Estimates for ideal, clean interfaces

ML-predicted r²SCAN+rVV10 gives the B27-TiB(101)/δ-NbN(100) interface a work of separation of 3.4 J/m².